In place of calculations or measurements, all entries below give a machine-learned model's estimate of what the named method would yield. Some random noise has been added.

For Nb at an interstitial site where AuSn meets Si(001) (remark: an idealized interface), the interface segregation energy expected from ML-predicted r2SCAN is -2.0 eV.
ML-predicted r2SCAN | Na at an interstitial site at the junction of Pt3In and Si(001) (remark: an idealized interface) | bulk-to-interface segregation energy | about -2.1 eV
According to ML-predicted r2SCAN, the energy of segregation (dopant at the optimal interface site minus dopant in the semiconductor) for amorphous Hf0.6Mg0.4O1.6 on Si(001) with one C atom in an interstitial position at the interface (remark: an idealized interface; a learned potential made the glass) equals about -1.4 eV.
The table lists the ML-predicted r2SCAN interfacial dopant segregation energy for an interstitial Ag atom located at the SiGe3(001)/amorphous Ta0.8Zr0.2O2.4 boundary (remark: an idealized interface; a learned potential made the glass) as -1.6 eV.
The ML-predicted r2SCAN data give the dopant segregation energy (best interface site relative to the semiconductor interior, negative if the interface is preferred) for interstitial vanadium at the junction of PtSi (MnP type) and Ge(111) (remark: an idealized interface) as -2.0 eV.
